Approximate values from a learned model for known or invented materials (not calculations)

With ML-DFT (r2SCAN), we obtain for tetragonal La2Ni4SiP3 (P4mm) a bandwidth of hyperbolic dispersion of 0.000 eV.
Calculations on Cd2PtTiO6 (P21/c) with ML-r2SCAN + SOC yield a conduction-band spin-splitting constant α of 0.0000 eV Å.
With ML-DFT (r2SCAN), we obtain for rhombohedral ThCu6Ga6 (R3m) a current spin polarization of 0 %.
Calculations on triclinic PuAg2ZnF8 (P-1) with ML-hybrid DFT (HSE06) yield a sub-bandgap reflectance of 0.0603.